# Surrogate-model predictions for materials that may not exist

| Compound | Symmetry | Functional | Predicted gap slope with log volume [eV] |
|---|---|---|---|
| yttrium bromide | No. 148 | ML-r2SCAN+rVV10 | 3.74 |
| Cu2Mg2O7 | Fdd2 | ML-r2SCAN+U | 0.86 |
| MgLaMnMoO6 | No. 7 | ML-r2SCAN+U | 3.09 |
| Sr3HfMg2ZrO10 | No. 2 | ML-r2SCAN | -0.60 |